Approximate values from a learned model for possibly hypothetical materials (not calculations)

Q: What does ML-DFT-r2SCAN give for tetragonal AuIr2Hf2 (space group No. 127)?
A: The ħω of the lowest plasmon is 13.5 eV.

Task: estimate the ML-DFT-r2SCAN result for monoclinic La2Ru2Ca2C (space group No. 12).
Answer: ħω of the lowest plasmon 10.5 eV